Values estimated by a neural network for real and hypothetical materials

* Na2Sn2Ge2O7(0001) (P-3, No. 147): ML-r2SCAN E_vac − E_VBM 4.64 eV
* zinc germanate(211) (Pbam, No. 55): ML-r2SCAN+U E_vac − E_VBM 6.69 eV
* Be2Si7Se16(100) (I-42m, No. 121): ML-r2SCAN E_vac − E_VBM 5.89 eV
* Ce2O2(SO4) (C2/c, No. 15), (10-1) surface: ML-r2SCAN E_vac − E_VBM 4.00 eV